Estimates, from a fitted model

Columns: ML-estimated energy of formation [eV/at.]; ML-estimated bulk modulus [GPa]; ML-estimated volume per atom V₀ [Å³]
LiNiF3 | -2.61 83 10.00
PdGa4 | -0.33 87 17.22
ScO2 | -3.31 197 10.66
Si2.91B0.09Al (I4/mmm) | 0.02 92 17.17
Si0.46Ge0.54 | -0.04 85 21.3
WS1.39Se0.61 | -0.83 59 18.53
Rb2TiNi3I6Br6 | -0.92 13.4 33.1
Co2.4In0.6O4 | -1.42 206 10.02
CeGe2Sb6 | -0.36 57 26.9
Mn1.007Te1.5S0.5 | -0.50 38.5 25.0
Sr(CoO2)2 | -1.88 126 11.84
CaZn3 | -0.27 55 19.27
SrNi13 | -0.05 154 12.37
N6F4O2 | -0.24 6.8 13.87
cubic RhCu (Fm-3m) | 0.03 190 12.83
Si2Ir | -0.50 203 15.04
F17Si31 | -1.21 42.8 17.23
Zn2N6 | 0.43 28.5 14.23
C0.996I0.75F0.25 | 0.06 12.0 22.9
TiNiTeSe2 | -0.77 42.7 20.8
MoCo2P | -0.46 251 11.76
Na1.02Tl0.99Ru0.98O4 | -1.24 66 13.85
hexagonal YTi2 (P63/mmc) | -0.04 72 22.0
Co2O3 | -1.27 236 8.95